Estimates, from a fitted model

# ML-estimated energy of formation [eV/atom]; ML-estimated bulk modulus B [GPa]; ML-estimated Debye θ [K]; ML-estimated total thermal conductivity [W/(m K)]
PrFeSe3 (Pnma, no. 62): -1.3 66 233 1.12
cadmium selenate (CdSeO4): -1.1 63 308 3.83
NbAlCu: -0.32 158 423 18.3
FeF: -1.7 94 376 7.3
K2S3O10: -1.8 19.4 283 1.79
indium sulfoiodide (InSI): -0.67 18.8 149 1.25
GaCuNi2: -0.29 167 408 80
Ba0.25K0.75B5.67: -0.24 130 825 20.7
Ru2Te3: -0.34 94 248 7.2
Sm2Pb2O7: -2.3 163 376 1.82
Mg3TaBr11: -1.5 13.3 140 0.66
Na2MnTeO6: -1.7 90 462 2.85
Hf0.9Al0.1N1.15: -1.8 243 457 12.3
Mg2N3: -0.37 87 615 9.6
Y6P5: -1.7 95 381 6.1
CaNa2O2: -2.2 72 554 9.0
K3NbCoF10: -3.1 38.5 317 1.27
MnBe4: -0.12 137 936 43.3
NiHg3 (P6_3/mmc, no. 194): 0.02 77 129 31.0
NaBIr4O8: -1.2 185 345 6.3
Y3CoC4: -0.53 146 514 4.99
IrBr4: -0.32 14.6 117 1.42
Y3Te4: -1.6 49.3 214 2.26
Ni3Nb2O8: -2.1 172 504 3.34
NiZrF6: -3.3 12.8 336 2.98
Mn2SeO4: -1.6 76 363 1.94
bismuth selenide chloride (BiSeCl) (P6_3mc, no. 186): -0.66 30.4 154 1.02
HoN6 (Pm-3m, no. 221): -0.02 46.3 310 4.24
Lu5Pb3: -0.62 65 185 5.9
In3Zr5 (P6_3/mcm, no. 193): -0.43 96 266 4.02
Ga5Te6: -0.56 30.0 188 2.22
Sr(HO)2: -2.0 31.8 337 8.1